Estimates for ideal, clean interfaces

With ML-predicted r2SCAN+rVV10, we obtain for P42/mnm CoF2(110) on P-3m1 BaMg2As2(0001) a work of separation of 1 J/m^2. With ML-predicted r2SCAN+rVV10, we obtain for a film of Co2FeAl (111) [Fm-3m] on PtSi (100) [Pnma] a work of separation of 4.5 J/m^2.